Calculated results with some random noise added

Compound; Symmetry; Case; Theory; Remark; Result
α-Al2O3; -; Ti on Al's site next to Y on Al's site; approximate HSE06; -; transition level above valence band (+1/0) 4.16 eV
zinc-blende GaAs; -; Mg substituting for Ga paired with substitutional Be on the Ga site at nearest-neighbour distance; approximate HSE06; -; energy gain upon Be_Ga(-1) + Mg_Ga(-1) → Be_Ga–Mg_Ga(-2) -0.36 eV
Pt; Fm-3m; Mn migration by the vacancy mechanism, fcc, on Pt's site, paired with a vacancy of Pt; approximate r2SCAN; In r2SCAN the guest polarises the host, so that the supercell has 16 Bohr magnetons at the lowest form, and 8 at the saddle; migration enthalpy (in all three dimensions) 1.36 eV
Si; Fd-3m; sulfur hopping via vacancies, diamond-cubic, on Si's site, paired with a vacancy of Si, charge 0; approximate HSE06; "By r2SCAN's final energies the form with 2 unpaired electrons is 0.03 eV lower, but its own barrier failed a test; By HSE06's final energies the form with 2 unpaired electrons is 0.12 eV lower, but its own barrier failed a test"; long-range migration barrier (in all three dimensions) 1.89 eV
α-quartz SiO2; -; complex of a vacant silicon site and interstitial hydrogen; approximate HSE06; v_Si–H_i(-1) may not be converged; transition level above valence band (0/-1) 3.62 eV
diamond; -; substitutional N on the C site and a single S atom replacing C on neighbouring sites; approximate HSE06; -; transition level above valence band (+2/+1) 0.89 eV
TiSi2; -; Ni substituting Ti and migrating via a Ti vacancy, C54; approximate r2SCAN; -; kinetic barrier to long-range diffusion (along [1 1 0]) 3.77 eV
4H-SiC; -; O_C-O_C complex; approximate HSE06; -; binding energy of the pair in charge state +2 1.24 eV
hexagonal BN; -; Al in place of one B atom next to C on the B site; approximate HSE06; -; binding energy of the neutral pair -0.14 eV
rutile SnO2; P42/mnm; complex of Ga at a site normally held by Sn and one Sb atom in place of a host Sn atom at nearest-neighbour separation; approximate HSE06; -; binding energy (positive if they attract) (Fermi level at mid-gap) 0.34 eV
wurtzite AlN; -; nearest-neighbor pair of Si on the Al site and a C atom occupying a N site; approximate HSE06; -; reaction energy gain for C_N(0) + Si_Al(+1) → C_N–Si_Al(+1) 0.79 eV
rhombohedral LaAlO3; R-3c; N on O's site next to Sr on La's site; approximate HSE06; N_O–Sr_La(+5) may not be converged; transition level above valence band (+5/+3) 0.12 eV
hafnon, HfSiO4; -; F_O-La_Hf pair; approximate HSE06; -; binding energy (positive if they attract) (F_O(+1) + La_Hf(0) → F_O–La_Hf(+1)) 0.86 eV
C-type Y2O3; -; N replacing an O atom; approximate HSE06; -; transition level above valence band (0/-1) 2.36 eV
zinc-blende InP; F-43m; Cd_In-H_i complex; approximate HSE06; -; binding energy at E_F = mid-gap 0.8 eV
GaSb; F-43m; interstitially diffusing Ru in charge state 0, zinc-blende, unpaired electrons: 2; approximate r2SCAN; The search reached its limit of time before it had tried every likely hop, so a lower path is likelier than usual; migration energy (in all three dimensions) 0.68 eV
rhombohedral LiTaO3; -; mobile interstitial Sb carrying total charge +3; approximate HSE06; -; long-range migration barrier (within the (0 0 1) plane) 4.15 eV
CaF2; Fm-3m; nearest-neighbour configuration of a single H interstitial and a vacant F site; approximate HSE06; the atom fills the vacancy; transition level above valence band (+2/0) 4.43 eV
wurtzite ZnO; P63mc; Cu replacing a Zn atom; approximate HSE06; -; transition level for +1/0 relative to the VBM 0.43 eV
MgO; Fm-3m; N occupying one O site immediately neighbouring one Ti atom in place of a host Mg atom; approximate HSE06; -; stabilization energy of the pair in N_O(0) + Ti_Mg(+2) → N_O–Ti_Mg(+2) 0.66 eV
baddeleyite (ZrO2); -; substitutional C on the O sublattice next to an Y_Zr substitution; approximate HSE06; -; +2/0 level relative to the VBM 3.19 eV
romarchite (SnO); -; vacancy on the Sn site next to a missing Sn atom; approximate HSE06; the host may rearrange around v_Sn–v_Sn(-2); binding energy (positive if they attract) (v_Sn(-2) + v_Sn(-2) + 2 h⁺ → v_Sn–v_Sn(-2)) 0.17 eV
wurtzite GaN; P63mc; C in place of one N atom paired with a P_N substitution; approximate HSE06; -; association energy for C_N(0) + P_N(+1) → C_N–P_N(+1) 1.15 eV
hexagonal La2O3; -; single O interstitial immediately neighbouring one O atom in an interstitial position; approximate HSE06; -; binding energy of the pair in charge state 0 -0.47 eV
Au; Fm-3m; interstitial F, fcc; approximate r2SCAN; -; migration barrier (in all three dimensions) 0.39 eV
β-Ga2O3; -; first-neighbour pair formed by Ge substituting for Ga and N occupying one O site; approximate HSE06; "Ge_Ga–N_O(+5) is lower with its parts further apart; Ge_Ga–N_O(+5) may not be converged; the host may rearrange around Ge_Ga–N_O(+3)"; position of the +5/+3 level above the VBM 0.45 eV
bixbyite In2O3; -; complex of Zn at an In site and a vacancy on the In site; approximate HSE06; the host may rearrange around Zn_In–v_In(0); neutral binding energy 1.35 eV
Hf0.5Zr0.5O2 in hafnia's polar orthorhombic form, with Hf and Zr in alternate (001) planes; -; W_Hf-H_i pair; approximate HSE06; some electrons of W_Hf–H_i(-3) may be the host's own; fixed-charge binding energy (q = -3) 0.37 eV
wurtzite BeO; -; nearest-neighbor pair of a H atom at an interstitial site and a H interstitial; approximate HSE06; -; binding energy of the pair in charge state -2 -0.44 eV
zinc-blende ZnSe; -; Ga_Zn with a neighbouring V_Zn carrying total charge -1; approximate HSE06; -; activation energy for migration (in all three dimensions) 1.91 eV
m-HfO2; -; nearest-neighbor pair of interstitial H and substitutional S on the O sublattice; approximate HSE06; a level of S_O–H_i may be missing; association energy for S_O(0) + H_i(-1) → S_O–H_i(-1) 0.21 eV
crystalline InGaZnO4, with Ga and Zn ordered in rows; -; N at a site normally held by O and a single Zn vacancy on neighbouring sites; approximate HSE06; "N_O–v_Zn(+3) can rearrange into a lower defect; the host may rearrange around N_O–v_Zn(+3); N_O–v_Zn can rearrange into a lower defect; N_O(+4) may not be converged"; fixed-charge binding energy for N_O(+4) + v_Zn(-1) → N_O–v_Zn(+3) 5.12 eV